Rough figures, taken from calculations and perturbed at random

Calculations on Te on Si's site next to interstitial Cl in diamond cubic Si (Fd-3m) with approximate DFT-HSE06 yield a binding energy E_b (neutral defects, energy released on pairing) of 0.98 eV.
With approximate DFT-HSE06, we obtain for N on O's site next to a vacancy of O in MgO (Fm-3m) a binding energy E_b (Fermi energy at the conduction band edge, energy released on pairing) of 0.19 eV.
Calculations on a B(Si)-Ga(Si) pair in 4H-SiC with approximate DFT-HSE06 yield a binding energy E_b (B(Si)× + Ga(Si)′ -> (B(Si)–Ga(Si))′, energy released on pairing) of 0.31 eV.
Calculations on a C(O)-W(In) pair in bixbyite In2O3 (Ia-3, cubic) with approximate DFT-HSE06 (remark: C_O–W_In(+6) has rearranged away from the named sites; the host may rearrange around C_O–W_In(+6); C_O–W_In(+6) may not be converged; the host may rearrange around C_O(+4); a level of C_O–W_In may be missing) yield a binding energy E_b (C(O)•••• + W(In)••• + e⁻ -> (C(O)–W(In))••••••, energy released on pairing) of -2.07 eV.
With approximate DFT-HSE06, we obtain for a Li(Ga)-O(N) pair in wurtzite GaN a binding energy E_b (Li(Ga)× + O(N)• -> (Li(Ga)–O(N))•, energy released on pairing) of 1.13 eV.
With approximate DFT-HSE06, we obtain for a F(O)-V(O) pair in corundum (Al2O3) a binding energy E_b (neutral defects, energy released on pairing) of 1.28 eV.
Calculations on Nb on Zr's site next to interstitial O in monoclinic ZrO2 (P21/c) with approximate DFT-HSE06 yield a binding energy E_b (Nb(Zr)× + O(i)′′ -> (Nb(Zr)–O(i))′′, energy released on pairing) of -0.02 eV.
With approximate DFT-HSE06, we obtain for N on O's site next to interstitial Cu in monoclinic HfO2 (P21/c) (remark: the host may rearrange around N_O–Cu_i(-2)) a binding energy E_b (N(O)′ + Cu(i)′ -> (N(O)–Cu(i))′′, energy released on pairing) of -0.04 eV.
Calculations on an Al(Si)-Ti(Si) pair in beta-Si3N4 (P6_3/m, hexagonal) with approximate DFT-HSE06 yield a binding energy E_b (Fermi energy at the conduction band edge, energy released on pairing) of -1.14 eV.